Ce2Np2Sc3Bi2O8 in Cmcm
functional: ML-hybrid DFT (HSE06)
estimated bandgap energy: 0.00 eV

amorphous S₀.₇₇P₀.₁₇Sb₀.₀₆
functional: ML-DFT (r2SCAN)
remark: a learned potential made the glass
εs: 7.6

amorphous Nb₀.₆₂S₀.₃Si₀.₀₈
functional: ML-r2SCAN+rVV10
remark: a learned potential made the glass
density (d): 6.88 g/cc

film of RuAl₂(111) on BAs(110)
functional: ML-r2SCAN+rVV10 with HSE06 band edges
valence-band offset (film minus the substrate): 0.73 eV

Ti3Co in Pnma, (110) surface
functional: ML-DFT (r2SCAN)
E_vac − EF: 3.94 eV

MoSSe monolayer (Se side down)/TaN(110) interface
functional: ML-r2SCAN+rVV10 with HSE06 band edges
remark: this method failed a lab check
n-SBH: 0.61 eV

interface between Mo₃Ga and 3C-SiC(110)
functional: ML-DFT (r2SCAN)
areal energy density of the interface: 2.60 J m⁻²

Ba₂HOAt in C2/m
functional: ML-r2SCAN+rVV10
estimated bandgap energy: 3.29 eV

Ta₈Nb₄Zn₃C₉ in P6₃/mmc, neutral Nb vacancy, Nb-rich conditions
functional: ML-DFT (r2SCAN)
formation enthalpy: 3.59 eV

film of amorphous Nd₀.₈Ti₀.₂O₁.₆ on GaN
functional: ML-r2SCAN with hybrid band edges
remark: a learned potential made the glass; this method failed a lab check; 4f levels left out
CBO (insulator relative to the semiconductor): 1.57 eV

Ba₃P₂Te₆ in R3̄c
functional: ML-DFT (r2SCAN)
estimated bandgap energy: 1.39 eV

amorphous Ge31Si5Se55Te9
functional: ML-r2SCAN+rVV10
remark: a learned potential made the glass
Young's modulus E: 18.4 GPa

MnMoTe in P2/m
functional: ML-DFT (r2SCAN)
bulk modulus B: 35.8 GPa

RhAu₅ in Cmmm
functional: ML-DFT (r2SCAN)
shear modulus: 27.9 GPa

Pt₂In₂Te₅ in P3̄
functional: ML-r2SCAN+rVV10
shear modulus: 18.8 GPa

Fr₃SnO₃ in C2/m
functional: ML-r2SCAN+rVV10
mh: 1.50 m_e